Throughout this document, values are a machine-learned model's estimates of what the named functional would produce, not calculations or measurements. Some random noise has been added.

The interfacial segregation energy (energy at the preferred interface site, taking the semiconductor interior as zero) for an interstitial gold atom sitting between the Cu3Se2 film and the Si(110) surface (remark: an idealized interface), according to ML-predicted DFT (r2SCAN), is -2.4 eV.
For the interface segregation energy (referenced to the dopant inside the semiconductor, negative if the best interface site attracts it) of interstitial zirconium located at the Ge(110)/Zr5Si3 boundary (remark: an idealized interface), ML-predicted DFT (r2SCAN) yields about -3.00 eV.
System: the C49-TiSi2/SiGe(001) interface with a single palladium interstitial (remark: an idealized interface); functional: ML-predicted DFT (r2SCAN); segregation energy per atom (most stable interface position minus a position inside the semiconductor): -1.6 eV.
For a system consisting of one niobium atom in an interstitial position sitting between the TaSi2 film and the Ge(110) surface (remark: an idealized interface), the ML-predicted DFT (r2SCAN) segregation energy is -3.1 eV.
For the CrGe (FeSi type)/Si(111) interface with a single zinc interstitial (remark: an idealized interface), the dopant segregation energy (best interface site relative to the semiconductor interior, negative if the interface is preferred) expected from ML-predicted DFT (r2SCAN) is -1.4 eV.
In ML-predicted DFT (r2SCAN), the interface segregation energy associated with nickel at an interstitial site at the junction of CuSe2 (relaxed from COD 4105298) and Si(001) (remark: an idealized interface) is -0.59 eV.
The ML-predicted DFT (r2SCAN) prediction for the interfacial dopant segregation energy of an interface between NbH2 and Si(110) containing one tellurium atom in place of a host Si atom (remark: an idealized interface) is -1.6 eV.
The ML-predicted DFT (r2SCAN) number for the minimum segregation energy (interface minus semiconductor interior, at the most favourable site) of an interstitial fluorine atom located at the SiGe(110)/Al boundary (remark: an idealized interface) is -1.6 eV.
For the chromium interstitial at the buried interface of Re-covered Ge(110) (remark: an idealized interface), the ML-predicted DFT (r2SCAN) interfacial segregation energy is -3.2 eV.
As for the hydrogen interstitial at the interface of SiGe(110) with an overlayer of Sn (remark: an idealized interface), the interfacial dopant segregation energy with ML-predicted DFT (r2SCAN) comes out at -1.2 eV.
This section concerns an extra scandium atom between lattice sites where YPb2 meets Si(111) (remark: an idealized interface), whose interfacial segregation energy in ML-predicted DFT (r2SCAN) is -2.6 eV.
If ML-predicted DFT (r2SCAN) is used for substitutional beryllium at an interface site in the a-Al2Hf2O7/Si(001) stack (remark: an idealized interface; a learned potential made the glass), the resulting minimum segregation energy (interface minus semiconductor interior, at the most favourable site) is -2.0 eV.
